Approximate values from a learned model for real and hypothetical materials (not first-principles results):

We ran ML-DFT-r2SCAN on CaKSb (space group F4̄3m) and found that its G-modulus is 12 GPa.

When VPdCaO₆ (space group P312) is calculated with ML-DFT-r2SCAN (remark: without LO-TO splitting), the highest Γ-point phonon frequency is 711 1/cm.

When LiBC (space group P-6m2) is calculated with ML-DFT-r2SCAN, the compression modulus is 160 GPa.

When ZnTe(110) [F4̄3m] contacted by V₂B₃(010) [Cmcm] is calculated with ML-r2SCAN+rVV10 with HSE06 band edges (remark: this method failed a lab check), the n-type SBH is 1.0 eV.

We ran ML-DFT-r2SCAN on the HfTa/a-HfSiO₄ interface (remark: a learned potential made the glass; this method failed a lab check) and found that its effective gate work function φm,eff is 4.0 eV.

When P2/c InTaO4(110) on P63/mmc WS2(0001) is calculated with ML-r2SCAN+rVV10 (remark: this method failed a lab check), the work of separation per unit area is 0.3 J/m2.

We ran an ML model of a dielectric-dependent hybrid with spin–orbit coupling on the LaLuO₃/Ag₀.₅K₀.₅TaO₃ heterojunction on a (001) LaGa₀.₅Sc₀.₅O₃ substrate (remark: this method failed a lab check) and found that its valence band offset ΔEv (positive if lower in K₀.₅Ag₀.₅TaO₃) is 0.2 eV.

When a N-on-Si antisite in NiSiN₂ (space group Pna2₁) is calculated with ML-r2SCAN with HSE06 band edges (remark: further charges may be stable), the (0/1-) charge transition level above the VBM is 2.0 eV.